Machine-learning estimates, not calculations

## 4H-SiC, substitutional Ge on the C sublattice next to substitutional O on the C sublattice
ML-estimated HSE06 results
complex binding energy, Ge_C(0) + O_C(0) → Ge_C–O_C(0): 0.92 eV

## α-quartz SiO2 (P3221), Ga substituting for O paired with N in place of one O atom
ML-predicted HSE06 results
binding energy evaluated at the valence band's top: 1.22 eV

## cubic Y2O3 (Ia-3), nearest-neighbour pair of an extra Cu atom between lattice sites and one Y atom in an interstitial position
ML-estimated HSE06 results
binding energy of the pair in charge state +4: -0.47 eV

## wurtzite GaN, extra K atom between lattice sites and Ca substituting for Ga side by side
estimated HSE06 results
energy lowering upon pairing, Ca_Ga(-1) + K_i(+1) → Ca_Ga–K_i(0): 0.64 eV

## InGaZnO4 (P2/m), Sn on Ga's site next to interstitial Ga, an ordered alloy
ML-predicted HSE06 results
binding energy with pair and constituents neutral: -0.33 eV

## zinc-blende indium phosphide (F-43m), F interstitial complexed with a vanadium interstitial
ML-HSE06 results
pairing energy for (F_i–vanadium_i)[0] from F_i[-] + vanadium_i[+] (positive = bound): 0.75 eV

## HfO2 (Pca21), N_i interstitial next to a Ni atom at an interstitial site
ML-estimated HSE06 results
binding energy at E_F = the conduction band's bottom: 0.39 eV

## bulk hexagonal BN, B atom at an interstitial site beside Se at a N site
ML-predicted HSE06 results
pair binding energy (Se_N(+1) + B_i(-1) → Se_N–B_i(0)): 2.73 eV